Estimated by a model fitted to DFT

Calculations on vacancy-mediated Ca diffusion in SiC (space group P63mc) (4H, on Si's site, paired with a vacancy of Si, charge -2) with ML-estimated r2SCAN yield a long-range migration barrier of 3.97 eV.